Estimates, from a fitted model

Columns: ML-estimated band-gap energy [electronvolts]; ML-estimated average volume per atom [Å³]; ML-estimated thermal conductivity [W/m·K]
Sm0.95Nd0.05ScO3 = 5.54 12.77 2.54
LuSe0.2As0.8O4 = 5.16 12.68 4.93
Cs2EuAg3Te4 = 1.10 33.8 0.472
Ag3S4Ta = 2.61 25.0 0.99
HoMn3NaS2Te3 = 1.15 25.2 1.06
BaCu2Sn0.92Ge0.08Se4 = 1.61 26.3 0.77
Br8Cs2Hg3 = 3.08 36.6 0.289
Na2TiI5.68Br0.32 = 1.14 37.7 0.50
LaLiSe4Si (Ama2) = 2.78 25.0 1.03
Eu2HgTe6V = 0.35 30.6 0.54
Li2Ti0.97Sn0.03TeO6 = 3.55 10.27 3.50
CoCs2Se5TaTl = 1.45 31.9 0.466
CoO4PRb = 4.00 15.42 2.15
MgNaO4V = 3.49 11.96 3.53
K1.95Cs0.05CN2 = 4.34 18.40 2.55
Co0.05Te0.95 = 0.42 32.2 1.09
In2MnN2S2 = 1.31 17.45 4.75
Ir0.08Co0.92O2 (P42/mnm) = 0.58 9.77 15.3
BaNO2P = 5.49 15.11 3.13
Bi3K13O26V6 = 2.90 17.23 1.09
TlLaO2 (R-3m) = 2.93 19.13 1.90
S4Yb2Zn = 2.57 22.8 2.43
Zn0.75Sr2.25P2 = 1.54 26.6 1.89
In0.12Y1.88O3 = 5.61 14.68 6.8